Estimates, from a fitted model

For each compound: ML-estimated bulk modulus [gigapascals]; ML-estimated melting point [K]
Fe₃N₂ | 194 1522
Ta₀.₁₅W₀.₈₅ | 291 3365
Cl₆K₃La | 17.4 939
orthorhombic Cr₂S₄Sn (Fddd, No. 70) | 65 1367
CeCo₄Sn₁₂ | 87 1105
O₄₉P₈Y₆ | 37.5 841
Sb6.14Te0.86Mo3 | 112 1464
In₀.₇₅Nb₂.₂₅Sb₀.₉₂ | 134 1731